Approximate values: calculated results with some random noise added.

For Ga on Si's site next to In on Si's site in diamond cubic Si (Fd-3m), the binding energy (positive if they attract) (Ga_Si(-1) + In_Si(0) + h⁺ → Ga_Si–In_Si(0)) at the approximate HSE level of theory is about 0.9 eV.
Applied to the YTe–β-Ga2O3(-201) interface (remark: this method failed its lab check), approximate r2SCAN with HSE06 band edges gives the electron barrier as about -0.12 eV.
Property: segregation energy (from the interior of Ge); system: Be in place of Ge or Si at the interface of Ge on Si(111) (1.95×10¹⁴ per cm²); approximate r²SCAN value: about 0.22 eV.
Using approximate HSE, we find that the binding energy (positive if they attract) (between neutral defects) for Zn on Si's site next to interstitial O in diamond cubic Si (Fd-3m) is 0.8 eV.
With the approximate r²SCAN functional, the migration barrier (in all three dimensions) for Na hopping between interstitial positions in diamond-cubic silicon (Fd-3m, cubic, q=+1) works out to about 0.6 eV.
Estimated segregation energy (from the interior of GaN) for AlN on (0001) GaN with Te substitution for N at the interface (2.85×10¹⁴ per cm²) (approximate HSE): about -0.01 eV.
In this work, the unrelaxed work of separation for a-ZrO2 with a crystalline TaWN2 overlayer, interfacial oxygen 7 nm⁻² (remark: a learned potential made the glass) at the approximate r²SCAN level is 4.24 J/m².
With approximate r²SCAN, the migration barrier (in all three dimensions) for vacancy-mediated Cl diffusion on the S sublattice in zincblende zinc sulfide (F-43m, cubic, q=+3) (remark: The guest and the vacancy have formal charges of one sign, so they may repel, and be kept together only by the definition) is 1.32 eV.
The upper bound on the migration barrier (within the (0 0 1) plane) obtained with approximate r²SCAN for Ge hopping between interstitial positions in ordered crystalline IGZO (P2/m, monoclinic, q=+4) (remark: In r2SCAN a form with the displaced host atom further from the guest, or the host further rearranged, lies up to 0.9 eV below the lowest compact form) is about 1.98 eV.
